Estimated by a model fitted to DFT

Crystal & Theory & Remark & W_sep [J m-2] \\
\hline
Al(111) on VSi-ended V3Si(001) (A15 structure) & ML-predicted r2SCAN+rVV10 & this method has passed no lab check, and failed one on pairs that react & 3.2 \\
hexagonal Hf(10-10) deposited on rhombohedral CdCN2(01-12) & ML-predicted r2SCAN+rVV10 & this method failed a lab check: work of separation & 2.7 \\
hexagonal MoTe2(0001) deposited on monoclinic Ga4GeO8(001) & ML-predicted r2SCAN+rVV10 & - & 0.4 \\
CsCl-type PrCd(111) deposited on monoclinic TaTe2(20-1) & ML-predicted r2SCAN+rVV10 & - & 1.4 \\
Cmcm Pd3S(001) on P-6m2 MoC(10-10) & ML-predicted r2SCAN+rVV10 & - & 3.2 \\
cubic Fe4N(100) deposited on hexagonal MgTe(11-20) & ML-predicted r2SCAN+rVV10 & this method failed a lab check: work of separation & 1.3 \\
orthorhombic HfSi2(010) deposited on orthorhombic GeAsSe(001) & ML-predicted r2SCAN+rVV10 & this method failed a lab check: work of separation & 2 \\
rock-salt InTe(111) deposited on rhombohedral NiS(11-20) & ML-predicted r2SCAN+rVV10 & - & 1.1 \\
Ibam Ba2ZnSb2(010) on I-42m Cu2HgSiTe4(110) & ML-predicted r2SCAN+rVV10 & - & 0.8 \\
CuZn(110) on W2C(101) (ζ-Fe2N structure) & ML-predicted r2SCAN+rVV10 & this method has passed no lab check, and failed one on pairs that react & 3 \\
Fm-3m ThN(100) on Im-3m W(100) & ML-predicted r2SCAN+rVV10 & - & 2.9 \\
cubic MgAg(110) deposited on trigonal Sc2C(01-11) & ML-predicted r2SCAN+rVV10 & - & 1.7 \\
tetragonal TeO2(100) deposited on zircon-type NbBO4(110) & ML-predicted r2SCAN+rVV10 & - & 0.2 \\
monoclinic TaSe3(10-2) deposited on tetragonal FePd(101) & ML-predicted r2SCAN+rVV10 & - & 1.5 \\
Ir(001)/TaN-terminated TaN(0001) (ε-TaN type) interface & ML-predicted r2SCAN+rVV10 & this method has passed no lab check, and failed one on pairs that react & 3.2 \\
orthorhombic ScSi(001) deposited on tetragonal NbPd3(001) & ML-predicted r2SCAN+rVV10 & - & 3.3 \\
cubic Nb3Ge(100) deposited on β-WP2(010) & ML-predicted r2SCAN+rVV10 & - & 3.6 \\
cubic ZrMo2(110) deposited on C15 YRh2(100) & ML-predicted r2SCAN+rVV10 & - & 4.2 \\
monoclinic Nb2Se(100) deposited on cubic Yb(110) & ML-predicted r2SCAN+rVV10 & - & 1.5 \\
Pnma Ru2Si(010) on Fd-3m YIr2(100) & ML-predicted r2SCAN+rVV10 & - & 3.9 \\
P6/mmm NbB2(10-11) on Pm-3m MgPd(110) & ML-predicted r2SCAN+rVV10 & - & 2.8 \\
Ta(110)/fluorite-type NiSi2(110) interface & ML-predicted r2SCAN+rVV10 & this method has passed no lab check, and failed one on pairs that react & 4.1 \\
cubic Laves phase PrPt2(110) deposited on half-Heusler HoNiSb(110) & ML-predicted r2SCAN+rVV10 & this method failed a lab check: work of separation & 2.5 \\
hexagonal Co(0001) deposited on orthorhombic Hf3AlN(001) & ML-predicted r2SCAN+rVV10 & - & 4 \\
tetragonal InGaAs2(100) [zincblende (110)] deposited on cubic GaAs(110) & ML-predicted r2SCAN+rVV10 & - & 1.6 \\
hexagonal La10Si8O3(10-10) deposited on orthorhombic Pd7Se4(010) & ML-predicted r2SCAN+rVV10 & - & 3.1 \\
monoclinic HfO2(10-1) deposited on trigonal ZrSe2(0001) & ML-predicted r2SCAN+rVV10 & - & 0.4 \\
Pm-3m NdCd(111) on Cmcm VB(010) & ML-predicted r2SCAN+rVV10 & - & 3.2 \\
cubic MgAu(111) deposited on rhombohedral Al2O3(0001) & ML-predicted r2SCAN+rVV10 & this method failed a lab check: work of separation & 2.6 \\
B2 TiTc(100) deposited on orthorhombic Cu3Ge(001) & ML-predicted r2SCAN+rVV10 & - & 3.5 \\
Fddd TiGe2(010) on P3121 AlPO4(0001) & ML-predicted r2SCAN+rVV10 & this method failed a lab check: work of separation & 1.3 \\
MAX-phase Ti2AlN(0001) deposited on tetragonal Ba2PbO4(001) & ML-predicted r2SCAN+rVV10 & this method failed a lab check: work of separation & 4.4 \\